Properties predicted by machine learning (not simulated directly)

| Compound | Case | Theory | Heat of solution with respect to the pure elemental solute [eV] |
|---|---|---|---|
| Al | isolated Ga solute atom | ML-r²SCAN | 0.3 |